Estimates for ideal, clean interfaces

compound; method; W_sep [J m⁻²]
Cmcm YSi(111) on Pbcn Mo2C(101); estimated r2SCAN+rVV10; 3.28